Estimated by a model fitted to DFT

We ran ML-estimated HSE06 on a complex of a La_Al substitution and lithium on the aluminum site in zinc-blende AlAs (remark: shallow levels aren't counted) and found that its location of ε(-1/-2) above the valence band edge is 0.81 eV.
We ran estimated HSE06 on Ge at a site normally held by C in the first coordination shell of substitutional B on the C site in 4H-SiC (remark: shallow levels aren't counted) and found that its ε(+1/0) referenced to the valence band edge is 0.78 eV.
We ran ML-estimated hybrid DFT (HSE06) on a Ca-for-Ti substitution paired with the vanadium interstitial in anatase (titanium dioxide) (remark: shallow levels aren't counted) and found that its ε(1+/0) − E_v is 2.8 eV.
When the H interstitial adjacent to N on the O sublattice in tetragonal SrTiO3 is calculated with surrogate HSE06 (remark: shallow levels aren't counted), the transition level above valence band (+4/+2) is 1.46 eV.
We ran ML-HSE06 on Si substituting for Hf in the first coordination shell of As occupying one Zr site in HfZrO4 in Pc (an ordered alloy) (remark: shallow levels aren't counted) and found that its energy of the +2/+1 transition above the valence band top is 0.83 eV.
We ran ML-HSE06 on the nearest-neighbour pair of the Sn-on-C substitution and a single Au atom replacing C in diamond (remark: shallow levels aren't counted) and found that its transition level for 0/-1 relative to the VBM is 2.09 eV.
We ran ML-predicted HSE06 on Sc on the Hf sublattice directly beside a single N atom replacing O in m-HfO2 (remark: shallow levels aren't counted) and found that its +3/+2 thermodynamic level (from VBM) is 1.5 eV.
When titanium on the aluminum site next to an extra, interstitial lithium atom in corundum (Al2O3) is calculated with ML-predicted HSE06 (remark: shallow levels aren't counted), the 0/-2 charge-state transition energy above the VBM is 7.86 eV.
When Mg on Ce's site next to N on O's site in ceria (CeO2) in Fm-3m is calculated with surrogate HSE06 (remark: shallow levels aren't counted), the transition level above valence band (+2/+1) is 1.86 eV.
We ran ML-HSE06 on interstitial Co paired with the Si-on-Al substitution at nearest-neighbour distance in wurtzite AlN (remark: shallow levels aren't counted) and found that its +1/0 ionization level above the VBM is 4.38 eV.
We ran ML-HSE06 on a complex of substitutional O on the As sublattice and a K interstitial in zinc-blende GaAs (remark: shallow levels aren't counted) and found that its +2/0 ionization level above the VBM is 0.5 eV.
When the Si monovacancy in the first coordination shell of Sn occupying one Si site in α-quartz SiO2 is calculated with surrogate HSE06 (remark: shallow levels aren't counted), the location of ε(-2/-4) above the valence band edge is 5.72 eV.